Surrogate-model predictions

c-In2O3, silicon replacing an indium atom paired with a strontium atom occupying an indium site by ML-estimated HSE06 → binding energy (positive if they attract) (Fermi level at the conduction band's bottom) 0.79 eV
molybdenite (MoS2) (space group P63/mmc), Ta on the Mo site beside Mg in place of one Mo atom by ML-predicted HSE06 → binding energy when E_F lies at the conduction band's bottom -1.3 eV
A-La2O3, first-neighbour pair formed by a single N atom replacing O and Lu substituting for La by ML-predicted HSE06 → neutral binding energy 0.04 eV
alpha-quartz SiO2 (space group P3221), F on O's site next to interstitial Be by ML-estimated HSE06 → energy gain upon F_O(-1) + Be_i(0) → F_O–Be_i(-1) 0.7 eV
rutile SnO2 (space group P42/mnm), one F atom in place of a host O atom and one Ni atom in place of a host Sn atom on neighbouring sites by estimated HSE06 → binding energy of the pair in charge state +1 0.37 eV
2H-WSe2 (space group P63/mmc), substitutional Mg on the W site and the Se vacancy side by side by ML-HSE06 → binding energy with pair and constituents neutral 1.43 eV
silicon, Au occupying one Si site as a nearest neighbour of Pt at a site normally held by Si by ML-HSE06 → binding energy (positive if they attract) (Au_Si(-1) + Pt_Si(0) → Au_Si–Pt_Si(-1)) 1.59 eV
zinc-blende InP, empty In lattice site and the Na-on-In substitution side by side by estimated HSE06 → binding energy for Na_In(0) + v_In(0) → Na_In–v_In(0) 1.48 eV